To the reader: each result here is what a machine-learned model estimates the named functional would give, not a calculation or measurement. Some random noise has been added.

Note that the ML-HSE06 binding energy (positive if they attract) (between neutral defects) for Al-site B neighboring an Al vacancy in theta-alumina is about 1.5 eV.
For a system consisting of a substitutional Pd atom next to an interstitial Zr atom in Si, the ML-HSE06 binding energy (isolated defects minus complex) for neutral defects is about 1.8 eV.
For the work of separation (relaxed separated slabs minus the joined interface, per unit area, with the impurity on its preferred side) of Sr(111) bonded to W2B(101) with a sheet density of 1.2e15 Cl atoms per cm² in between (remark: this method has passed no lab check, and failed one on pairs that react), ML-r2SCAN+rVV10 yields about 1.4 J/m2.
If ML-HSE06 is used for a H_P-Pd_In pair in InP, the resulting pairing energy for neutral pair from neutral constituents (> 0 is attractive) is about 0.99 eV.
System: Al(001)/TaSi2(0001) with 0.67 ML of S between film and substrate (remark: this method has passed no lab check, and failed one on pairs that react); functional: ML-r2SCAN+rVV10; relaxed separation energy per unit area: 1.3 J/m2.
If ML-HSE06 is used for a Sb–Ta defect pair (Sb(O)–Ta(Zr)) in monoclinic ZrO2 (P21/c, #14), the resulting association energy (isolated defects minus complex) for neutral defects is 2.6 eV.
In the ML-HSE06 description of an O_i-As_O pair in cubic Y2O3, the binding energy of the complex (isolated defects minus complex) for neutral defects is 2.10 eV.
Question: For the Au(001)-on-α-cristobalite-structured SiO2(101) interface carrying 0.64 ML of B (remark: this method failed a lab check: a work of adhesion's change between two substrates), what is the relaxed separation energy per unit area in ML-r2SCAN+rVV10? Answer: 0.6 J/m2.
